Surrogate-model predictions

A vacancy–lithium defect pair (V_{S}–Li_{i}) in zinc-blende SZn was studied in estimated hybrid DFT (HSE06) (remark: shallow levels aren't counted), where its transition level above valence band (+1/-1) equals 2.48 eV.
Within ML-predicted hybrid DFT (HSE06), interstitial Fe next to interstitial H in 4H-SiC (P63mc) (remark: shallow levels aren't counted) is found to have a transition level above valence band (+1/0) of 1.39 eV.
A lanthanum–sodium defect pair (La_{Mo}–Na_{Mo}) in molybdenite (MoS2) (P63/mmc) was studied in estimated hybrid DFT (HSE06) (remark: shallow levels aren't counted), where its transition level above valence band (-2/-3) equals 1.33 eV.
Interstitial H next to interstitial Ni in h-BN (P63/mmc) was studied in ML-estimated hybrid DFT (HSE06) (remark: shallow levels aren't counted), where its transition level above valence band (+1/0) equals 2.27 eV.